These calculated values have been blurred a little, so none is exact.

The entry for C on N's site next to Ca on Ga's site in wurtzite GaN (P63mc) records the approximate HSE06 metastable (+3/+2) triple donor level below the conduction band as about 2.76 eV.
Here the barrier height ΦBp for the Ti(0001)–1L-PtSe2 interface (remark: the sheet didn't stay whole; this method failed a lab check: a barrier's change between two contacts, against spectra) is given by approximate r²SCAN+rVV10 with HSE06 band edges as 0.10 eV.
Based on approximate r2SCAN, the bulk-to-interface segregation energy ΔE_seg (Al0.25Ga0.75N bulk reference) for the Al0.25Ga0.75N/GaN(0001) heterojunction with an interfacial Cu interstitial (2.85×10¹⁴ per cm²) is estimated at about -0.06 eV.
We consider Al_{Si}-C_{i} in 4H-silicon carbide (P63mc), for which the approximate HSE06 metastable (+3/+2) triple donor level below the conduction band is 2.47 eV.
If approximate r2SCAN is used for Zn in place of Ge or Si at the interface of Si0.75Ge0.25 on Si(110) (1.19×10¹⁴ per cm²) (remark: the alloy is an ordered stand-in), the resulting ΔE vs. main interface site (Si site, atomic layer 5 of Si) is about 0.2 eV.
The rigid work of separation obtained with approximate r2SCAN for crystalline Ir3Rh on top of a-Al2O3, interfacial oxygen 4.5 nm⁻² (remark: a learned potential made the glass) is about 1.3 J/m^2.
In approximate r2SCAN, the segregation energy at the most favorable site associated with B-doped Co at 700 K is -1.79 eV.
The valence band discontinuity ΔEv (positive if higher in Si0.4375Ge0.5625) obtained with approximate HSE06 with spin–orbit coupling for the interface of Si0.4375Ge0.5625 with Si0.8125Ge0.1875 on a (001) Si substrate is about 0.45 eV.
Evaluating the barrier height ΦBp for 6H-SiC(000-1) covered by ScPt (remark: this method failed its lab check) with approximate r²SCAN with HSE06 band edges gives about 1.6 eV.
Turning to migration of the W interstitial in gallium nitride (triply positive, unpaired electrons: 1), the approximate HSE06 migration barrier within the (0 0 1) plane amounts to 1.9 eV.
At the approximate r2SCAN level, the maximum E_saddle among steps that move the dopant for V_{Ta}-mediated Mn_{Ta} diffusion in bcc tantalum (Im-3m) is 1.03 eV.
For migration of the Be interstitial in rhombohedral lithium tantalate (R3c, doubly positive), approximate r2SCAN gives the upper bound for the barrier height of long-range 3-D migration as 0.95 eV.
For a system consisting of the P63/m Ba4Ta2O9(0001)/I-42d ZnGeP2(101) heterointerface, the approximate r²SCAN+rVV10 with HSE06 band edges conduction band discontinuity ΔEc (positive if higher in Ba4Ta2O9) is 2.40 eV.
The table lists the approximate HSE06 acceptor ionization energy (0/−1) for Al_{C}-B_{C} in cubic diamond (carbon) as about 1.84 eV.
